Compound  Symmetry  Theory  HSE06+D4 adsorption energy of sulfur [eV]
hexagonal Fe3HoSnTa2 (10-11) surface  #194  an ML model of the study of adsorption in HSE06+D4 (starting from r2SCAN's structures)  -3.46